ML estimates for materials that may not exist

## InAlAs2/amorphous Tb2O3 interface
ML-r2SCAN with hybrid band edges results
remark: a learned potential made the glass; this method failed a lab check; 4f levels left out
conduction band discontinuity ΔE_c (positive if higher in Tb2O3): 1.47 eV

## amorphous Se59As30Ga7Si4
ML-r2SCAN+D3 results
remark: a learned potential made the glass
formation energy: -0.16 eV per atom

## In2AlN3 in Cmc21, orthorhombic, point defect S_N
ML-HSE06 results
remark: further charges may be stable
acceptor ionization energy (0/-): 2.53 eV

## amorphous SiO2/HfO2 with an oxide layer of 50% Mg and 50% V, at 3.6×10¹⁴ cations/cm²
ML-r2SCAN results
remark: a learned potential made the glass; this method failed a lab check; the HfO2 is largely crystalline
V_t shift: -0.202 V

## Na2P in C2/m, P migration by the interstitial mechanism, charge: 2, path: the easiest
ML-HSE06 on a learned potential's paths results
E_m: 0.62 eV

## RbBiO3 in R-3, Bi and Rb on each other's sites, charge: 0
ML-r2SCAN results
formation energy of a close antisite pair: 3.81 eV

## amorphous SiO2-Ta2O5 (molar ratio 72.6:27.4)
ML-r2SCAN results
remark: a learned potential made the glass
formation energy: -2.92 eV per atom

## Hf2MgZnO6 in C2/m, monoclinic, calculated at 300 K
ML-r2SCAN results
isotopically pure lattice thermal conductivity: 5.1 W/mK

## amorphous Al0.63Zr0.37O0.99N0.46
ML-r2SCAN+rVV10 results
remark: a learned potential made the glass
E-modulus: 160 GPa

## Ca3SrAg4 in P42/mnm, tetragonal
ML-r2SCAN results
shear modulus: 15.9 GPa

## K3Si2Sn6Pt6 in Cmcm
ML-r2SCAN results
incompressibility: 60 GPa

## Zn8CoRh in P-1, triclinic
ML-r2SCAN results
estimated band gap E_g: 0.00 eV

## Nb5Ga2Sb in I4/mcm, tetragonal, (112) face
ML-r2SCAN results
γ_surf: 2.09 J m⁻²

## Cs2PbTiO4 in R-3m, rhombohedral
ML-r2SCAN results
incompressibility: 28.8 GPa

## LiMnGe in P63/mmc, hexagonal
ML-r2SCAN results
ΔH_f: -0.28 eV per atom

## Ir4Pt2Au3 in C2/m, monoclinic
ML-r2SCAN results
bare plasma frequency ω_pl: 4.33 eV